Machine-learning estimates, not calculations

| Formula | Theory | Remark | Work of separation [J/m²] |
|---|---|---|---|
| P63/mmc Cd(10-10)/Fm-3m ZrC(100) interface | ML-r²SCAN+rVV10 | - | 1.59 |
| Pnma TiB(001) on I-4 Ni3P(110) | ML-r²SCAN+rVV10 | - | 4.58 |
| Ibam Na3AgO2(001)/Fm-3m LiBr(100) interface | ML-r²SCAN+rVV10 | - | 0.38 |
| P63/mmc Cr2AlC(10-10)/P4/nmm PrOBr(001) interface | ML-r²SCAN+rVV10 | this method failed a lab check: work of separation | 0.27 |
| Ni(111) on CaO(001) (rock salt structure) | ML-r²SCAN+rVV10 | this method failed a lab check: a work of adhesion's change between two substrates | 1.07 |
| Cmcm Zr3AlN(021)/Immm Sr2PdO3(001) interface | ML-r²SCAN+rVV10 | this method failed a lab check: work of separation | 1.69 |
| F-43m BAs(110) on Fm-3m Xe(100) | ML-r²SCAN+rVV10 | - | 0.17 |
| I41/a ZrGeO4(103)/Pnnm RuAs2(010) interface | ML-r²SCAN+rVV10 | - | 0.87 |
| Imma Zn2SnO4(001) [spinel (100)]/P42/nmc HgI2(001) interface | ML-r²SCAN+rVV10 | - | 0.43 |
| F-43m NiMnSb(111)/Pm-3m HoTl(110) interface | ML-r²SCAN+rVV10 | - | 2.46 |
| P-3m1 Sb2Te(0001)/P42/n Ag4SiO4(101) interface | ML-r²SCAN+rVV10 | this method failed a lab check: work of separation | 0.95 |
| P-3m1 Ni2In3(10-10) on Pbca HfO2(010) | ML-r²SCAN+rVV10 | this method failed a lab check: work of separation | 1.14 |
| Fm-3m Rh(110)/C2/m Nb6C5(11-1) interface | ML-r²SCAN+rVV10 | - | 4.4 |
| P42/nmc HfO2(100)/P21 HfZrO4(001) [ferroelectric hafnia (100)] interface | ML-r²SCAN+rVV10 | - | 2.2 |
| Pnma NiGe(001)/C2/m TaSb2(001) interface | ML-r²SCAN+rVV10 | - | 2.64 |
| C2/m Ga2O3(100)/Pnma SrHfO3(010) interface | ML-r²SCAN+rVV10 | - | 1.93 |
| Fe(110)/V2O5(001) (shcherbinaite structure) interface | ML-r²SCAN+rVV10 | this method failed a lab check: a work of adhesion's change between two substrates | 1.58 |
| Fm-3m Pb(111)/Pnma ZrGe(001) interface | ML-r²SCAN+rVV10 | - | 1.39 |
| Pm-3m Pd3Sn(111)/P-3m1 CaMg2Sb2(0001) interface | ML-r²SCAN+rVV10 | this method failed a lab check: work of separation | 1.41 |
| P63/mmc Be(0001)/Pnma CaSnO3(100) interface | ML-r²SCAN+rVV10 | this method failed a lab check: work of separation | 2.6 |
| Pnma Sb2Se3(100)/P4/nmm CaHI(001) interface | ML-r²SCAN+rVV10 | - | 0.17 |
| Ni(001) on BaWO4(001) (scheelite structure) | ML-r²SCAN+rVV10 | this method failed a lab check: a work of adhesion's change between two substrates | 1 |
| Fd-3m YPt2(111)/P63/mmc BaAgSb(0001) interface | ML-r²SCAN+rVV10 | this method failed a lab check: work of separation | 1.49 |
| Pnma Cr3C2(001)/Pm-3m CsCl(110) interface | ML-r²SCAN+rVV10 | this method failed a lab check: work of separation | 0.59 |
| P63mc InN(11-20) on Cmc21 Ge2ON2(110) | ML-r²SCAN+rVV10 | - | 1.62 |
| Cmcm TlI(010)/P63/mmc Na3As(10-10) interface | ML-r²SCAN+rVV10 | - | 0.37 |
| Cmcm Nb2B3(010)/Pnma YCuS2(100) interface | ML-r²SCAN+rVV10 | this method failed a lab check: work of separation | 1.56 |
| P6/mmm LaZn5(0001)/P6/mmm MgB2(0001) interface | ML-r²SCAN+rVV10 | - | 4.17 |
| Pnma Cr3C2(101)/Pnma NiGe(101) interface | ML-r²SCAN+rVV10 | - | 3.5 |
| Fm-3m LaTe(100) on I-42d AgAlS2(110) | ML-r²SCAN+rVV10 | this method failed a lab check: work of separation | 0.88 |
| I41md NbAs(101) on R-3m TlSbTe2(10-14) | ML-r²SCAN+rVV10 | this method failed a lab check: work of separation | 1.66 |
| Immm V3B4(001)/P63/mmc Er(10-10) interface | ML-r²SCAN+rVV10 | - | 3.52 |